These calculated values have been blurred a little, so none is exact

According to approximate HSE06, interstitial Li (Liᵢ) diffusion in wurtzite beryllium oxide (singly positive) has a migration barrier within the (0 0 1) plane of 1.29 eV.

According to approximate HSE06, interstitial Fe (Feᵢ) diffusion in β-silicon nitride (singly positive, unpaired electrons: 3) has a migration energy along [0 0 1] of 0.9 eV.

According to approximate r2SCAN, migration of the Mg_Sn–V_Sn pair in rutile tin dioxide (net charge -6) (remark: r2SCAN's barrier changed by -0.51 eV from the smaller supercell to the larger, so it may not be converged in the cell's size; The guest and the vacancy have formal charges of one sign, so they may repel, and be kept together only by the definition; In r2SCAN a form with the empty site further from the guest, or the host further rearranged, lies up to 1.0 eV below the lowest compact form; In r2SCAN, at the lowest form, a mostly filled level lies 0.35 eV above the host's conduction edge, so with that method's gap the defect may not hold this charge there) has a ΔE_m for 3D migration of 2.2 eV.

At the approximate HSE06 level, migration of the Nb_Zr–V_Zr pair in monoclinic zirconia (triply negative) shows a migration energy along [0 0 1] of 2.86 eV.

At the approximate r2SCAN level, interstitial Cu (Cuᵢ) diffusion in zinc-blende boron nitride (singly positive) shows a ΔE_m for 3D migration of 0.02 eV.

According to approximate HSE06, migration of the W_Hf–V_Hf pair in polar orthorhombic hafnium oxide (doubly negative) has a migration energy along [1 0 0] of 3.18 eV.

According to approximate HSE06, interstitial Br (Brᵢ) diffusion in ZnTe (zinc telluride) (singly negative) has a ΔE_m for 3D migration of 0.42 eV.

At the approximate r2SCAN level, interstitial Cl (Clᵢ) diffusion in bixbyite yttrium oxide (singly positive) shows a ΔE_m for 3D migration of 1.38 eV.

According to approximate r2SCAN, interstitial Au (Auᵢ) diffusion in GaP (gallium phosphide) (singly positive) has a ΔE_m for 3D migration of 0.63 eV.

At the approximate r2SCAN level, migration of the C_O–V_O pair in MgO (magnesium oxide) (net charge 0, unpaired electrons: 2) (remark: If the spin changes on the way, to 0 unpaired electrons, the barrier in r2SCAN could be as low as 3.45 eV; If the spin changes on the way, to 0 unpaired electrons, the barrier in HSE06 could be as low as 3.22 eV) shows a ΔE_m for 3D migration of 3.7 eV.

According to approximate HSE06, migration of the Se_Si–V_Si pair in Si (silicon) (singly positive, unpaired electrons: 1) (remark: The lowest form's or the saddle's largest moves, in the smaller cell and then in HSE06, add up to over 0.8 Å, so HSE06's value is less sure) has a ΔE_m for 3D migration of 2.22 eV.

At the approximate r2SCAN level, interstitial Ru (Ruᵢ) diffusion in bixbyite indium oxide (doubly positive) (remark: At the highest saddle the closed shell isn't the lowest electronic state; If the spin changes on the way, to 2 unpaired electrons, the barrier in r2SCAN could be as low as 2.16 eV) shows a ΔE_m for 3D migration of 3.48 eV.